Machine-learning estimates (not simulated directly).

## intermetallic Sc$_2$MoCo$_9$ (space group P4/mmm)
ML-DFT (r2SCAN) results
interband part of Im ε(ω) at a photon energy of 3 eV: 21

## erbium zinc silicide (Er$_4$Zn$_3$Si) (space group Pmm2)
ML-DFT (r2SCAN) results
interband part of Im ε(ω) at a photon energy of 3 eV: 7.4

## NbTa2Ru2 (space group Cmcm)
ML-DFT (r2SCAN) results
interband part of Im ε(ω) at a photon energy of 3 eV: 26

## HfZr2C3 (space group Immm)
ML-DFT (r2SCAN) results
interband part of Im ε(ω) at a photon energy of 3 eV: 11

## lanthanum nickel germanide (La$_4$NiGe) (space group Pmmn)
ML-DFT (r2SCAN) results
interband part of Im ε(ω) at a photon energy of 3 eV: 14

## BaTi4GaNi8As5 (space group R3)
ML-DFT (r2SCAN) results
interband part of Im ε(ω) at a photon energy of 3 eV: 16

## intermetallic YScPd$_6$ (space group P4/mmm)
ML-DFT (r2SCAN) results
interband part of Im ε(ω) at a photon energy of 3 eV: 20

## yttrium zinc silicide (Y$_4$Zn$_3$Si) (space group Pmm2)
ML-DFT (r2SCAN) results
interband part of Im ε(ω) at a photon energy of 3 eV: 7.1